In0.875Ga0.125As0.75Sb0.25/AlSb heterojunction on InAs0.75P0.25(110)
functional: ML-HSE06 with spin–orbit coupling
remark: this method failed a lab check
conduction band discontinuity ΔE_c (positive if higher in AlSb): 1.07 eV

In0.0625Ga0.9375As0.1875Sb0.8125/Hg0.0625Mg0.9375S0.6875Te0.3125 heterojunction on InP(001)
functional: ML-HSE06 with spin–orbit coupling
remark: this method failed a lab check
conduction band discontinuity ΔE_c (positive if higher in Hg0.0625Mg0.9375S0.6875Te0.3125): 0.23 eV

Ge0.875Sn0.125/In0.5Ga0.5As0.875P0.125 heterojunction on GaAs(110)
functional: ML-HSE06 with spin–orbit coupling
remark: this method failed a lab check
conduction band discontinuity ΔE_c (positive if higher in In0.5Ga0.5As0.875P0.125): 0.01 eV

AlAs/GaAs0.625P0.375 heterojunction on GaAs(110)
functional: ML-HSE06 with spin–orbit coupling
remark: this method failed a lab check
conduction band discontinuity ΔE_c (positive if higher in GaAs0.625P0.375): 0.04 eV

In0.5625Al0.4375As/Cd0.625Mg0.375Se on Ge(110)
functional: ML-HSE06 with spin–orbit coupling
remark: this method failed a lab check
conduction band discontinuity ΔE_c (positive if higher in Cd0.625Mg0.375Se): -0.31 eV

In0.3125Ga0.6875P/Al0.3125Ga0.6875As0.0625P0.9375 heterojunction on GaAs(001)
functional: ML-HSE06 with spin–orbit coupling
remark: this method failed a lab check
conduction band discontinuity ΔE_c (positive if higher in Al0.3125Ga0.6875As0.0625P0.9375): -0.26 eV

Ge0.90625Sn0.09375/Si0.46875Ge0.53125 on Ge(001)
functional: ML-HSE06 with spin–orbit coupling
remark: this method failed a lab check
conduction band discontinuity ΔE_c (positive if higher in Si0.46875Ge0.53125): -0.26 eV

InP/In0.25Al0.75As heterojunction on InAs(110)
functional: ML-HSE06 with spin–orbit coupling
remark: this method failed a lab check
conduction band discontinuity ΔE_c (positive if higher in In0.25Al0.75As): 0.43 eV

Cd0.8125Mg0.1875S0.0625Te0.9375/Hg0.125Zn0.375Cd0.5Te heterojunction on CdTe(001)
functional: ML-HSE06 with spin–orbit coupling
remark: this method failed a lab check
conduction band discontinuity ΔE_c (positive if higher in Hg0.125Zn0.375Cd0.5Te): -0.12 eV

In0.5625Ga0.4375As/In0.375Al0.1875Ga0.4375Sb heterojunction on InAs(001)
functional: ML-HSE06 with spin–orbit coupling
remark: this method failed a lab check
conduction band discontinuity ΔE_c (positive if higher in In0.375Al0.1875Ga0.4375Sb): 0.95 eV

Hg0.6875Cd0.3125S/AlAs0.875Sb0.125 heterojunction on InAs(110)
functional: ML-HSE06 with spin–orbit coupling
remark: this method failed a lab check
conduction band discontinuity ΔE_c (positive if higher in AlAs0.875Sb0.125): 1.26 eV

Zn0.4375Mg0.5625S/GaAs0.8125P0.1875 heterojunction on GaAs(001)
functional: ML-HSE06 with spin–orbit coupling
remark: this method failed a lab check
conduction band discontinuity ΔE_c (positive if higher in GaAs0.8125P0.1875): -0.26 eV

Cd0.75Mg0.25S0.5Se0.5/In0.625Ga0.375As0.5P0.5 on AlAs(001)
functional: ML-HSE06 with spin–orbit coupling
remark: this method failed a lab check
conduction band discontinuity ΔE_c (positive if higher in In0.625Ga0.375As0.5P0.5): 0.11 eV

In0.5Al0.1875Ga0.3125P/Al0.4375Ga0.5625As0.5Sb0.5 heterojunction on InP(001)
functional: ML-HSE06 with spin–orbit coupling
remark: this method failed a lab check
conduction band discontinuity ΔE_c (positive if higher in Al0.4375Ga0.5625As0.5Sb0.5): 0.30 eV

Hg0.5Zn0.5S/Al0.3125Ga0.6875As heterojunction on ZnSe(001)
functional: ML-HSE06 with spin–orbit coupling
remark: this method failed a lab check
conduction band discontinuity ΔE_c (positive if higher in Al0.3125Ga0.6875As): 1.03 eV

InAs0.9375P0.0625/GaAs0.0625Sb0.9375 heterojunction on In0.125Al0.875Sb(001)
functional: ML-HSE06 with spin–orbit coupling
remark: this method failed a lab check
conduction band discontinuity ΔE_c (positive if higher in GaAs0.0625Sb0.9375): 0.66 eV